Machine-learning estimates, not calculations

surrogate r2SCAN+rVV10 gives TaC (100) with a Ti3AlC (100) overlayer a work per unit area to separate the interface into two free surfaces of 2.89 J/m^2. surrogate r2SCAN+rVV10 gives TlAgTe (001) with a Co2Si (100) overlayer (remark: this method failed a lab check: work of separation) a work per unit area to separate the interface into two free surfaces of 2.02 J/m^2. surrogate r2SCAN+rVV10 predicts that BiI3 (0001) with a bcc W (100) overlayer (remark: this method failed a lab check: work of separation) has a work per unit area to separate the interface into two free surfaces of 1.43 J/m^2. surrogate r2SCAN+rVV10 predicts that P42/mnm RuO2(110) on Pm-3m TiRe(111) has a work per unit area to separate the interface into two free surfaces of 4.81 J/m^2. surrogate r2SCAN+rVV10 gives YbPd (110) with a monoclinic MoO2 (100) overlayer a work per unit area to separate the interface into two free surfaces of 1.91 J/m^2. surrogate r2SCAN+rVV10 gives P6/mmm HfB2(0001) on P6/mmm ThNi2(10-11) a work per unit area to separate the interface into two free surfaces of 4.95 J/m^2. surrogate r2SCAN+rVV10 gives CaMg2As2 (0001) with a MnGa (001) overlayer (remark: this method failed a lab check: work of separation) a work per unit area to separate the interface into two free surfaces of 1.46 J/m^2. surrogate r2SCAN+rVV10 gives LiO (10-10) with an YGa2 (0001) overlayer (remark: this method failed a lab check: work of separation) a work per unit area to separate the interface into two free surfaces of 5.38 J/m^2. surrogate r2SCAN+rVV10 predicts that Mo2C (010) with a Ti6O (10-10) overlayer has a work per unit area to separate the interface into two free surfaces of 6.34 J/m^2. surrogate r2SCAN+rVV10 gives Pnnm PtGe2(110) on Pm-3m TbZn(100) a work per unit area to separate the interface into two free surfaces of 2.93 J/m^2. surrogate r2SCAN+rVV10 predicts that PdCoO2 (0001) with a Ni3Ge (111) overlayer has a work per unit area to separate the interface into two free surfaces of 4.49 J/m^2. surrogate r2SCAN+rVV10 gives Pm-3m FeCo(110) on I4/mmm Gd2BiO2(001) a work per unit area to separate the interface into two free surfaces of 2.93 J/m^2. surrogate r2SCAN+rVV10 predicts that P63/mmc Zn(0001) on Cmmm Nb5B6(010) has a work per unit area to separate the interface into two free surfaces of 3.41 J/m^2. surrogate r2SCAN+rVV10 gives Al(001) on ZnGa2O4(001) (spinel structure) (remark: this method failed a lab check: a work of adhesion's change between two substrates) a reversible work per unit area to separate the interface into two free surfaces of 1.46 J/m^2. surrogate r2SCAN+rVV10 gives tetragonal MoO2 (100) with a Hf3AlN (021) overlayer a work per unit area to separate the interface into two free surfaces of 3.18 J/m^2. surrogate r2SCAN+rVV10 predicts that AlTi4N3 (0001) with a MgPd (110) overlayer has a work per unit area to separate the interface into two free surfaces of 3.62 J/m^2.